Calculated results with some random noise added

1. wurtzite AlN in P63mc, O_N substitutional defect paired with Ge substituting for Al at nearest-neighbour distance: approximate HSE06 energy lowering upon pairing, Ge_Al(-1) + O_N(-1) → Ge_Al–O_N(-2) 1.42 eV
2. 4H-SiC in P63mc, Si on C's site next to vanadium (V, which isn't a vacancy) on Si's site: approximate HSE06 pairing energy for Si_C⁺ + vanadium_Si⁺ + h⁺ -> (Si_C-vanadium_Si)³⁺ (isolated defects minus complex) 1.69 eV
3. GaAs, diffusing Ca interstitials carrying total charge +2, zinc-blende: approximate HSE06 rate-limiting migration barrier (in all three dimensions) 1.81 eV
4. C in Fd-3m, B on the C site paired with a C vacancy, q = -1, diamond-cubic, unpaired electrons: 2: approximate HSE06 hopping barrier for long-range diffusion (in all three dimensions) 4.32 eV
5. ZrSiO4 in I41/amd, first-neighbour pair formed by substitutional Y on the Zr site and a single N atom replacing O: approximate HSE06 E_B (neutral) 1.86 eV
6. bixbyite In2O3, nearest-neighbor pair of a Si atom occupying an In site and a C_O substitution: approximate HSE06 (remark: C_O–Si_In(+3) has rearranged away from the named sites) pair binding energy (C_O(+2) + Si_In(+1) → C_O–Si_In(+3)) 1.09 eV
7. zinc-blende SiGe in F-43m, vacant Si site beside P replacing a Si atom, an ordered alloy: approximate HSE06 (remark: P_Si–v_Si(-1) can rearrange into a lower defect; P_Si–v_Si can rearrange into a lower defect) charge transition level (0/-1) below the conduction band minimum 0.41 eV
8. InGaZnO4 in P2/m, vacancy left by a missing Ga atom and Zn occupying one Ga site side by side, an ordered alloy: approximate HSE06 (remark: the host may rearrange around Zn_Ga–v_Ga(-1); the host may rearrange around v_Ga(0); v_Ga can rearrange into a lower defect) binding energy associated with Zn_Ga(-1) + v_Ga(0) → Zn_Ga–v_Ga(-1) 0.03 eV
9. monoclinic HfO2 in P21/c, N on O's site next to S on O's site: approximate HSE06 (remark: N_O–S_O(+7) has rearranged away from the named sites; N_O–S_O(+7) may not be converged; the host may rearrange around N_O(+3); a level of N_O–S_O may be missing) association energy for N_O(+3) + S_O(+4) → N_O–S_O(+7) 1.43 eV
10. Y3Al5O12 in Ia-3d, Cl on the O site paired with a O vacancy, q = +3, garnet: approximate HSE06 diffusion barrier (in all three dimensions) 2.21 eV
11. BAs in F-43m, vacancy-mediated zirconium diffusion, zinc-blende, on B's site, paired with a vacancy of B, charge -2: approximate r2SCAN migration barrier (in all three dimensions) 2.7 eV
12. ZnTe, F atom at an interstitial site carrying total charge -1, zinc-blende: approximate r2SCAN energy barrier for diffusion (excluding formation) (in all three dimensions) 0.94 eV